Surrogate-model predictions

compound & functional & remark & W_sep [J/m²] \\
\hline
TiO₂(112) [I4₁/amd] on rhombohedral LaAlO₃(011̄2) & ML-estimated r2SCAN+rVV10 & - & 2 \\
hexagonal Ti₅Si₃(101̄0) on cubic RuAl(110) & ML-estimated r2SCAN+rVV10 & - & 5 \\
hexagonal Hf₃Al₃C₅(0001) on bcc Nb(110) & ML-estimated r2SCAN+rVV10 & - & 3.4 \\
rhombohedral LiPb(011̄2) on trigonal Ti₆O(0001) & ML-estimated r2SCAN+rVV10 & - & 2.3 \\
cubic BaNbO₃(110) on cubic CdS(100) & ML-estimated r2SCAN+rVV10 & this method failed a lab check: work of separation & 1.6 \\
Fd-3m ZnCr2O4(100) on I4/m Ba2CaWO6(110) & ML-estimated r2SCAN+rVV10 & - & 2.2 \\
WC-type MoP(101̄0) on marcasite-type CuSe₂(101) & ML-estimated r2SCAN+rVV10 & - & 1.1 \\
hexagonal LiPd(101̄0) on cubic TaC(100) & ML-estimated r2SCAN+rVV10 & - & 2.5 \\
hexagonal VB₂(101̄1) on hexagonal HfB₂(101̄1) & ML-estimated r2SCAN+rVV10 & - & 3.3 \\
hexagonal Re(0001) on monoclinic Nb₆C₅(021) & ML-estimated r2SCAN+rVV10 & - & 4.2 \\
rhombohedral La₄Ti₃O₁₂(101̄4) on tetragonal BaWO₄(001) & ML-estimated r2SCAN+rVV10 & - & 0.9 \\
rhombohedral Bi(011̄2) on cubic V₃Si(100) & ML-estimated r2SCAN+rVV10 & - & 2.4 \\
orthorhombic Ag₂BaSnS₄(010) on tetragonal K₂PdCl₄(100) & ML-estimated r2SCAN+rVV10 & - & 0.2 \\
P-62m TaN(10-10) on Pm-3m NbO(100) & ML-estimated r2SCAN+rVV10 & - & 4.2 \\
P4/mmm FePt(100) on Fm-3m ThN(100) & ML-estimated r2SCAN+rVV10 & - & 3.6 \\
trigonal Sm₂O₂Se(011̄1) on hexagonal PbI₂(0001) [4H polytype] & ML-estimated r2SCAN+rVV10 & - & 0.1 \\
tetragonal MoO₂(001) on cubic Mo₃Ga(100) & ML-estimated r2SCAN+rVV10 & - & 3.4 \\
orthorhombic TiSi(210) on orthorhombic BaPd(010) & ML-estimated r2SCAN+rVV10 & - & 1.3 \\
tetragonal TmOI(001) on cubic CaSe(100) & ML-estimated r2SCAN+rVV10 & - & 0.2 \\
hexagonal TiSe(101̄0) on hexagonal Tc(0001) & ML-estimated r2SCAN+rVV10 & - & 2.7 \\
orthorhombic V₃B₄(001) on hexagonal Ta₃AlC₂(0001) & ML-estimated r2SCAN+rVV10 & - & 5.1 \\
antiperovskite Ti₃InN(111) on tetragonal TiAlN₂(110) [rock salt (100)] & ML-estimated r2SCAN+rVV10 & - & 2.5 \\
trigonal SrMg₂Bi₂(0001) on orthorhombic RbO(011) & ML-estimated r2SCAN+rVV10 & - & 0.4 \\
β-PbF₂(110) on hexagonal MoSe₂(0001) & ML-estimated r2SCAN+rVV10 & - & 0.3 \\